Estimated by a model fitted to DFT

ML-predicted r2SCAN+rVV10 gives I4/mmm TiGa3(101) on Pm-3n Nb3Te(100) a work of separation W_sep of 3.37 J m-2.
ML-predicted r2SCAN+rVV10 predicts that cubic PtAl (100) on L12 NbRh3 (100) has a work of separation W_sep of 3.82 J m-2.
ML-predicted r2SCAN+rVV10 gives CuAu-type NbIr (110) on orthorhombic Y4C5 (110) a work of separation W_sep of 3.05 J m-2.
ML-predicted r2SCAN+rVV10 predicts that I4/mcm Fe2B(001) on Fdd2 Sr3P4(110) (remark: this method failed a lab check: work of separation) has a work of separation W_sep of 1.43 J m-2.
ML-predicted r2SCAN+rVV10 gives Pnma LaAsTe(001) on P63/mmc AgCoO2(0001) a work of separation W_sep of 1.89 J m-2.
ML-predicted r2SCAN+rVV10 predicts that Pnma PtSi(100) on C2/m MnPS3(001) (remark: this method failed a lab check: work of separation) has a work of separation W_sep of 0.6 J m-2.
ML-predicted r2SCAN+rVV10 gives orthorhombic Ir3Si4 (100) on orthorhombic strontium hafnate (010) (remark: this method failed a lab check: work of separation) a work of separation W_sep of 1.79 J m-2.
ML-predicted r2SCAN+rVV10 predicts that hexagonal thulium (10-11) on cubic lanthanum tristannide (110) has a work of separation W_sep of 2.53 J m-2.
ML-predicted r2SCAN+rVV10 gives Cmcm YGe3(010) on Pmna PdP2O6(210) (remark: this method failed a lab check: work of separation) a work of separation W_sep of 3.29 J m-2.
ML-predicted r2SCAN+rVV10 predicts that rhombohedral nickel carbide (01-12) on cubic Laves phase MgCu2 (110) has a work of separation W_sep of 3.57 J m-2.
ML-predicted r2SCAN+rVV10 gives Pnma TiSi(110) on R-3c RhF3(10-14) (remark: this method failed a lab check: work of separation) a work of separation W_sep of 3.89 J m-2.
ML-predicted r2SCAN+rVV10 gives cubic CoGa (110) on cubic holmium monotelluride (100) a work of separation W_sep of 1.67 J m-2.
ML-predicted r2SCAN+rVV10 gives orthorhombic copper diselenide (010) on hexagonal rhenium (10-11) a work of separation W_sep of 3.28 J m-2.
ML-predicted r2SCAN+rVV10 predicts that P63mc GaN(0001)A on R-3m AgScO2(0001) has a work of separation W_sep of 1.92 J m-2.
ML-predicted r2SCAN+rVV10 gives pyrite-type palladium diarsenide (100) on body-centered cubic silver phosphate (100) (remark: this method failed a lab check: work of separation) a work of separation W_sep of 1.35 J m-2.
ML-predicted r2SCAN+rVV10 predicts that P6/mmm NbAu2(10-10) on Cmcm CaSO4(100) (remark: this method failed a lab check: work of separation) has a work of separation W_sep of 1.02 J m-2.
ML-predicted r2SCAN+rVV10 gives rock-salt niobium nitride (100) on trigonal boron oxide (01-11) (remark: this method failed a lab check: work of separation) a work of separation W_sep of 0.57 J m-2.
ML-predicted r2SCAN+rVV10 predicts that cubic silicon (100) on tetragonal potassium azide (001) has a work of separation W_sep of 0.9 J m-2.
ML-predicted r2SCAN+rVV10 predicts that MgCu2-type YPt2 (100) on trigonal silicon ditelluride (01-11) has a work of separation W_sep of 2.25 J m-2.
ML-predicted r2SCAN+rVV10 gives tetragonal silver aluminum selenide (101) on tetragonal NaMgAs (001) a work of separation W_sep of 0.47 J m-2.
ML-predicted r2SCAN+rVV10 predicts that tetragonal barium titanate (210) on orthorhombic barium magnesium fluoride (010) has a work of separation W_sep of 0.79 J m-2.
ML-predicted r2SCAN+rVV10 predicts that lanthanum (111) on Ta-terminated Ta2AlC (0001) (remark: this method has passed no lab check, and failed one on pairs that react) has a work of separation W_sep of 3.13 J m-2.
ML-predicted r2SCAN+rVV10 gives rhombohedral indium fluoride (01-12) on trigonal barium zincate (0001) a work of separation W_sep of 1.63 J m-2.
ML-predicted r2SCAN+rVV10 predicts that cubic BaNbO3 (110) on orthorhombic vanadium monoboride (111) has a work of separation W_sep of 1.85 J m-2.
ML-predicted r2SCAN+rVV10 predicts that Fm-3m Co2FeAl(111) on P63/mmc Sm(0001) has a work of separation W_sep of 3.65 J m-2.
ML-predicted r2SCAN+rVV10 gives tetragonal Nb4N5 (001) on tetragonal potassium tetrachloropalladate(II) (001) (remark: this method failed a lab check: work of separation) a work of separation W_sep of 1.03 J m-2.
ML-predicted r2SCAN+rVV10 gives hexagonal hafnium (0001) on CrB-type tantalum monoboride (111) a work of separation W_sep of 5 J m-2.
ML-predicted r2SCAN+rVV10 gives calcium (001) on TiO2-terminated strontium titanate (001) (remark: this method failed a lab check: a work of adhesion's change between two substrates) a work of separation W_sep of 2.65 J m-2.
ML-predicted r2SCAN+rVV10 gives I4/mmm In(101) on P63/mmc Mo2GaC(10-12) a work of separation W_sep of 2.06 J m-2.
ML-predicted r2SCAN+rVV10 gives tetragonal tantalum phosphide (001) on tetragonal trinickel phosphide (110) a work of separation W_sep of 4.37 J m-2.
ML-predicted r2SCAN+rVV10 predicts that niobium (110) on osmium diboride (210) (remark: this method has passed no lab check, and failed one on pairs that react) has a work of separation W_sep of 4.56 J m-2.
ML-predicted r2SCAN+rVV10 predicts that hexagonal SrPd5 (10-10) on hexagonal SrAgP (10-10) (remark: this method failed a lab check: work of separation) has a work of separation W_sep of 2.52 J m-2.